Calculated results with some random noise added

## monoclinic HfO2 (P21/c), substitutional fluorine on the oxygen sublattice next to nitrogen on the oxygen site
approximate HSE06 results
remark: F_O–N_O(+6) may not be converged
energy of the +6/+5 transition above the valence band top: 0.53 eV

## α-Al2O3 (R-3c), C_O-Cu_i complex
approximate HSE06 results
remark: C_O–Cu_i(+4) may not be converged; a level of C_O–Cu_i may be missing
energy lowering upon pairing, C_O(+2) + Cu_i(+2) → C_O–Cu_i(+4): 0.02 eV